compound & space group & case & theory & E$_f$ (close antisite pair) [eV] \\
\hline
Ca$_3$AlSb$_3$ & Cmce, #64 & Al–Ca antisite pair, charge: 0 & ML-r2SCAN+rVV10 & 2.51 \\
FeCo$_2$Pd$_6$ & C2/m, #12 & Pd–Co antisite pair, charge: 0 & ML-r2SCAN & 0.09 \\
Bi2S3 & P21/m & Bi and S on each other's sites, charge: 0 & ML-r2SCAN+rVV10 & 2.41 \\
Pt$_2$Mn & Pnma, #62 & Pt–Mn antisite pair, charge: 0 & ML-r2SCAN & 0.84 \\
AsHF$_4$ & P2$_1$/c, #14 & F–H antisite pair, charge: 0 & ML-r2SCAN+rVV10 & 0.48 \\
BaGe & Cmcm & Ba and Ge on each other's sites, charge: 0 & ML-r2SCAN & 4.32 \\
Ba$_6$At$_3$Br$_3$N$_2$ & C2/c, #15 & Br–Ba antisite pair, charge: 0 & ML-r2SCAN & 3.72 \\
GaB$_3$O$_6$ & P$\bar{1}$, #2 & B–Ga antisite pair, charge: 0 & ML-r2SCAN & 1.44 \\
Ir$_2$InB$_2$ & Cmmm, #65 & In–Ir antisite pair, charge: 0 & ML-r2SCAN & 2.78 \\
Cu3Ge & Pmmn & Cu and Ge on each other's sites, charge: 0 & ML-r2SCAN & 0.75 \\
NiMnSb$_2$ & P4/nmm, #129 & Mn–Sb antisite pair, charge: 0 & ML-r2SCAN+rVV10 & 2.24 \\
Mg7Ga4Co7O12 & C2/m & Ga and Co on each other's sites, charge: 0 & ML-r2SCAN & 1.05 \\
Th$_2$WO$_6$ & P4$_2$/mnm, #136 & Th–W antisite pair, charge: 0 & ML-r2SCAN+U & 1.28 \\
L12 PaIr$_3$ & - & Pa–Ir antisite pair, charge: 0 & ML-r2SCAN & 4.16 \\
BaMgInF$_7$ & C2/c, #15 & Mg–In antisite pair, charge: 0 & ML-r2SCAN & 0.54 \\
Mg$_3$MoO$_6$ & P2$_1$/c, #14 & Mg–Mo antisite pair, charge: 0 & ML-r2SCAN & 2.79 \\
NiPdTa$_2$ & P2$_1$/m, #11 & Ni–Pd antisite pair, charge: 0 & ML-r2SCAN & 0.05 \\
CaPdHg$_5$ & P4/mmm, #123 & Pd–Hg antisite pair, charge: 0 & ML-r2SCAN & 0.51 \\
TiGe$_2$ & Cmce, #64 & Ti–Ge antisite pair, charge: 0 & ML-r2SCAN & 2.89 \\
CaNb2O6 & Pbcn & Ca and Nb on each other's sites, charge: 0 & ML-r2SCAN & 2.50 \\
LaNi$_2$Si$_2$ & I4/mmm, #139 & Ni–Si antisite pair, charge: 0 & ML-r2SCAN & 1.57 \\
NaBaTaSe$_4$ & P2$_1$/m, #11 & Ta–Se antisite pair, charge: 0 & ML-r2SCAN+rVV10 & 6.65 \\
AgCr2Te4 & Fd-3m & Cr and Ag on each other's sites, charge: 0 & ML-r2SCAN+rVV10 & 1.12 \\
Mn$_7$ZnN$_2$ & P4/mmm, #123 & Mn–Zn antisite pair, charge: 0 & ML-r2SCAN & 1.21 \\